Machine-learning estimates, not calculations

Task: estimate the ML-HSE result for a pair made of a H interstitial and As at the Sb position in gallium antimonide (GaSb).
Answer: E_bind for neutral pair from neutral constituents (energy cost of separating the pair) 0.51 eV

Q: What does ML-estimated HSE give for a pair made of Nb at the Zn position and K at the Zn position in zinc oxide (ZnO)?
A: The E_bind for neutral pair from neutral constituents (energy cost of separating the pair) is 3.05 eV.

Task: estimate the estimated HSE result for a pair made of substitutional Pd and substitutional Cd in silicon (Si).
Answer: E_bind for Cd_Si^{0} + Pd_Si^{0} -> (Cd_Si–Pd_Si)^{0} (energy cost of separating the pair) 1.76 eV

Task: estimate the surrogate HSE result for a pair made of P at the O position and Nb at the Zr position in monoclinic zirconia.
Answer: E_bind for neutral pair from neutral constituents (energy cost of separating the pair) 2.24 eV

Q: What does ML-predicted HSE give for a pair made of Ta at the Ga position and Mg at the Ga position in monoclinic gallium oxide?
A: The E_bind for Fermi level in the middle of the gap (energy cost of separating the pair) is 0.98 eV.

Q: What does surrogate HSE give for a pair made of a Co interstitial and Ti at the Hf position in monoclinic hafnium oxide in P21/c, No. 14?
A: The E_bind for Ti_Hf^{0} + Co_i^{+2} -> (Ti_Hf–Co_i)^{+2} (energy cost of separating the pair) is 0.31 eV.

Q: What does ML-predicted HSE give for As on N's site next to N on Al's site in wurtzite AlN in P63mc?
A: The E_bind for Fermi level at the conduction band minimum (energy cost of separating the pair) is 2.5 eV.

Task: estimate the ML-predicted HSE result for a pair made of a H interstitial and a Fe interstitial in zinc-blende Si0.5Ge0.5 in F-43m, No. 216 (chemically ordered alloy).
Answer: E_bind for Fe_i^{0} + H_i^{+1} -> (Fe_i–H_i)^{+1} (energy cost of separating the pair) 0.59 eV

Task: estimate the ML-estimated HSE result for a pair made of Zr at the Zn position and Mg at the Zn position in monoclinic IGZO (InGaZnO4) in P2/m, No. 10 (chemically ordered alloy).
Answer: E_bind for Fermi level in the middle of the gap (energy cost of separating the pair) 0.07 eV

Q: What does ML-estimated HSE give for a pair made of O at the F position and As at the Ca position in cubic calcium fluoride (CaF2) in Fm-3m, No. 225?
A: The E_bind for neutral pair from neutral constituents (energy cost of separating the pair) is 3.52 eV.

Task: estimate the estimated HSE result for a pair made of Sr at the Si position and Fe at the Si position in low quartz (silica).
Answer: E_bind for neutral pair from neutral constituents (energy cost of separating the pair) 1.62 eV

Q: What does ML-HSE give for a pair made of a missing O atom and Fe at the Ti position in rutile titanium dioxide?
A: The E_bind for neutral pair from neutral constituents (energy cost of separating the pair) is 2.59 eV.

Task: estimate the surrogate HSE result for a pair made of a missing Ga atom and Li at the Ga position in gallium arsenide (GaAs).
Answer: E_bind for Li_Ga^{-1} + v_Ga^{0} -> (Li_Ga–v_Ga)^{-1} (energy cost of separating the pair) 0.88 eV

Task: estimate the ML-estimated HSE result for Al on B's site next to Y on B's site in cubic BAs in F-43m.
Answer: E_bind for Al_B^{0} + Y_B^{0} -> (Al_B–Y_B)^{0} (energy cost of separating the pair) -0.07 eV

Task: estimate the ML-predicted HSE result for a pair made of a F interstitial and a missing O atom in bixbyite indium oxide.
Answer: E_bind for Fermi level in the middle of the gap (energy cost of separating the pair) 1.51 eV

Task: estimate the estimated HSE result for a pair made of an O interstitial and a Cl interstitial in cadmium telluride (CdTe).
Answer: E_bind for Fermi level in the middle of the gap (energy cost of separating the pair) 0.31 eV